Formula; Symmetry; Method; Remark; Result
amorphous SiO2–HfO2 dielectric stack incorporating a layer of Tb–Ho–O with cation fractions of 75% Tb and 25% Ho; -; ML-r2SCAN; "a learned potential made the glass; this method failed a lab check; the HfO2 is largely crystalline"; Vth change -0.40 V
Rh2ZrSb; P63/mmc; ML-r2SCAN; -; predicted energy gap 0.0 eV
F-43m BN(110) on R-3m RbNdS2(10-14); -; ML-r2SCAN+rVV10 with HSE06 band edges; 4f levels left out; valence band step from RbNdS2 to BN -1.4 eV
KBaP3S9·3H2O; P-1; ML-r2SCAN0; -; ΔHf -1.0 eV per atom